Read every value below as a machine-learned estimate of what the stated method would give, not as a calculation or measurement. Some random noise has been added.

In ML-HSE06 hybrid DFT, the binding energy (neutral defects, energy cost of separating the pair) associated with the Ni–Sc complex (Ni_i–Sc_Al) in rhombohedral LaAlO3 (R-3c, #167) is 0.5 eV.
This section concerns a Zn–F defect pair (Zn_{Ga}–F_{i}) in gallium(III) nitride (GaN), whose binding energy (positive if they attract) (between neutral defects) in ML-HSE06 hybrid DFT is about 1.20 eV.
ML-HSE06 hybrid DFT puts the pair binding energy for neutral pair from neutral constituents (positive if bound) for a Cu–Fe defect pair (Cu_{i}–Fe_{B}) in h-boron nitride (P6_3/mmc) at 2.6 eV.
Based on ML-HSE06 hybrid DFT, the binding energy (positive if they attract) (between neutral defects) for the indium-zirconium pair (In$_\text{W}$–Zr$_\text{i}$) in 2H-tungsten(IV) selenide is estimated at 1.7 eV.
We consider the complex formed by a C-on-As substitution and interstitial Al in cubic BAs, for which the ML-HSE06 hybrid DFT binding energy (positive if they attract) (between neutral defects) is about 2.1 eV.
When a complex of a substitutional silver impurity at the cerium site and a substitutional titanium impurity at the cerium site in ceria (cerium dioxide) (Fm-3m) is treated with ML-HSE06 hybrid DFT, the binding energy of the complex (positive if bound) for neutral pair from neutral constituents is 2.29 eV.
For reference, the ML-HSE06 hybrid DFT binding energy (positive if they attract) (between neutral defects) for an iron dopant on a gallium site complexed with a tantalum dopant on a gallium site (FeGa–TaGa) in cubic GaAs is 0.9 eV.
For the binding energy (> 0 is attractive) for neutral pair from neutral constituents for Ag on Be's site next to P on Be's site in bromellite (BeO), the ML-HSE06 hybrid DFT value is about 7.00 eV.
The table lists the ML-HSE06 hybrid DFT binding energy Eb for neutral pair from neutral constituents (isolated defects minus complex) for a pair made of a Fe interstitial and Se on a lattice site in diamond (C) as 1.5 eV.
